Machine-learning estimates, not calculations

Task: estimate the ML-estimated HSE06 result for the interstitial Sb atom in charge state -1 in Ge (diamond-cubic).
Answer: migration barrier 0.89 eV

Task: estimate the surrogate r2SCAN result for the -2 state of the C_O–V_O complex in GeO2 (rutile).
Answer: migration barrier 4.05 eV

Q: What does ML-HSE06 give for the I_S-Mo_W complex in tungstenite (WS2) [P63/mmc]?
A: The complex binding energy for total charge +1 is -0.06 eV.

Task: estimate the surrogate HSE06 result for Zn on Zr's site next to interstitial Li in monoclinic ZrO2 [P21/c].
Answer: complex binding energy, Zn_Zr(+1) + Li_i(+1) → Zn_Zr–Li_i(+2) 0.49 eV